A fitted model's guesses for known or invented materials

We ran ML-hybrid DFT (HSE06) on Ta6Ag2N5 (P-3m1, No. 164) and found that its estimated bandgap energy is 0.00 eV.
When glassy Ge0.9Ta0.1Ox is calculated with ML-r2SCAN+rVV10 (remark: a learned potential made the glass), the density is 4.05 g cm⁻³.
When glassy Al0.72Ti0.24Ga0.04O1.62 is calculated with ML-r2SCAN+rVV10 (remark: a learned potential made the glass), the density is 3.47 g cm⁻³.
We ran ML-DFT (r2SCAN) on a (20-1)-oriented Ru3Nb2As4 surface (P21/c, No. 14) and found that its vacuum work function is 4.59 eV.
We ran ML-DFT (r2SCAN) on a (10-3)-oriented FeTi6N3 surface (P21/m, No. 11) and found that its vacuum work function is 3.99 eV.
When the PbGeO3/Sr0.5Pb0.5SnO3 interface, strained to BaSnO3 (001) is calculated with an ML model of a dielectric-dependent hybrid + spin-orbit coupling (remark: this method failed a lab check), the conduction band offset E_c(Sr0.5Pb0.5SnO3) − E_c(PbGeO3) is 1.84 eV.
When glassy Al0.64Si0.25Mg0.11O1.57 is calculated with ML-DFT (r2SCAN) (remark: a learned potential made the glass), the formation energy is -3.04 eV/atom.
When ThLa5N4 (C2/m, No. 12) is calculated with ML-DFT (r2SCAN), the shear modulus of elasticity is 36.6 GPa.
We ran ML-r2SCAN with HSE06's shift on glassy Hf0.49Ge0.28Ca0.23O1.77 (remark: a learned potential made the glass; this method failed a lab check) and found that its estimated Tauc gap is 5.31 eV.
When Mn3AsO6 (Pc, No. 7) is calculated with ML-DFT (r2SCAN), the bulk modulus B_0 is 141 GPa.
We ran ML-r2SCAN+rVV10 on amorphous Si9Se33In58 (remark: a learned potential made the glass) and found that its Young's modulus is 37.5 GPa.
When a tellurium-on-rubidium antisite defect in Mn3Rb2Te4 (Ibam, No. 72) is calculated with ML-r2SCAN+rVV10 with HSE06 band edges (remark: further charges may be stable), the donor level (+/0) above E_v is 0.71 eV.
We ran ML-r2SCAN+rVV10 on cubic Y2O3(110) on top of rhombohedral MnTiO3(01-12) (remark: this method failed a lab check) and found that its ideal work of separation is 1.81 J m⁻².
We ran ML-r2SCAN+rVV10 on Ca2TeS (R-3m) and found that its estimated bandgap energy is 1.63 eV.
When a-Zn0.8Ba0.2O on a GaN substrate is calculated with ML-r2SCAN with hybrid band edges (remark: a learned potential made the glass; this method failed a lab check), the electron barrier height is -0.11 eV.
When the KNbO3/AgTaO3 interface, strained to La0.5Y0.5AlO3 (001) is calculated with an ML model of a dielectric-dependent hybrid + spin-orbit coupling (remark: this method failed a lab check), the valence band offset E_v(KNbO3) − E_v(AgTaO3) is -0.79 eV.